| formula | symmetry | functional | result |
|---|---|---|---|
| cubic Au6 Co1 Cr1 Ga1 Tc9 Ti1 | F4̄3m | ML-r²SCAN | plasma frequency 3.28 eV |
| WNi6Al | P4/mmm | ML-r²SCAN | plasma frequency 2.76 eV |
| tetragonal Ga1 La1 Mg1 Pt4 | P4/mmm | ML-r²SCAN | plasma frequency 4.33 eV |
| orthorhombic Be1 Si1 V1 | Pnma | ML-r2SCAN, from the Fermi surface | ⟨ħω_p⟩ 2.53 eV |
| Ca3MgHg8 | R3m | ML-r²SCAN | plasma frequency 4.33 eV |
| Ti6Rh5Sr | Immm | ML-r²SCAN | plasma frequency 2.74 eV |
| monoclinic Al2 Ca3 Ni4 | C2/m | ML-r²SCAN | plasma frequency 4.00 eV |
| rhombohedral Ag4 Cu1 In2 La1 | R3̄m | ML-r²SCAN | plasma frequency 5.12 eV |
| Ta2Ru3Sn | P4/mmm | ML-r²SCAN | plasma frequency 3.99 eV |
| trigonal Pd2 Sn1 Zr1 | P3̄m1 | ML-r²SCAN | plasma frequency 4.04 eV |
| orthorhombic B6 Ca1 V2 | Immm | ML-r²SCAN | plasma frequency 3.58 eV |
| SmNi12Ge3Pt5 | P4/mmm | ML-r²SCAN | plasma frequency 2.82 eV |
| orthorhombic Ga2 Ge1 Ir4 Mn1 | Pnma | ML-r²SCAN | plasma frequency 3.55 eV |
| orthorhombic B3 Ta1 Ti1 | Cmcm | ML-r²SCAN | r2SCAN plasma frequency 3.97 eV |
| Sc4Al2V2Ag6Ge | P4/mbm | ML-r²SCAN | plasma frequency 2.21 eV |
| tetragonal Nb1 Ni5 Sb2 | I4/mmm | ML-r²SCAN | plasma frequency 3.37 eV |
| monoclinic As2 Cu1 Ra1 Sn1 | C2/m | ML-r2SCAN+rVV10 | plasma frequency 2.37 eV |
| Mn2VPd9 | P4/mmm | ML-r²SCAN | plasma frequency 3.77 eV |
| cubic B3 Cu3 Pt4 | I4̄3d | ML-r²SCAN | plasma frequency 3.02 eV |
| trigonal Ag1 Ga2 Si1 Y1 | P3̄1m | ML-r²SCAN | plasma frequency 4.06 eV |
| GaTaSi3 | C2/m | ML-r²SCAN | plasma frequency 2.97 eV |
| tetragonal Cu9 La12 Mn1 Ru1 Sn3 | P4mm | ML-r²SCAN | plasma frequency 2.38 eV |
| triclinic Al1 Co3 In2 Sc1 Sn1 | P1 | ML-r²SCAN | plasma frequency 1.79 eV |
| monoclinic Ga2 Sc1 Te6 | C2/m | ML-r²SCAN | plasma frequency 2.21 eV |
| orthorhombic Mg3 Sc4 Tc1 Y9 | Pmc2₁ | ML-r²SCAN | plasma frequency 1.29 eV |
| monoclinic Fe1 Ir1 S4 | P2/m | ML-r²SCAN | plasma frequency 2.31 eV |
| orthorhombic Co1 Mn2 Pb1 | Imm2 | ML-r²SCAN | plasma frequency 2.54 eV |
| monoclinic In12 La2 Pd7 Ti9 | Pm | ML-r²SCAN | plasma frequency 1.61 eV |
| monoclinic Mg1 Ru2 Y2 | C2/c | ML-r²SCAN | plasma frequency 2.17 eV |
| monoclinic Sn7 Sr1 | C2/m | ML-r²SCAN | plasma frequency 4.42 eV |
| orthorhombic ordered TiAl₀.₃₇₅In₀.₂₅Ga₀.₃₇₅ | Pba2 | ML-r²SCAN | plasma frequency 2.45 eV |
| hexagonal Ag2 Mg2 Pd3 Zr3 | P6̄m2 | ML-r²SCAN | plasma frequency 3.18 eV |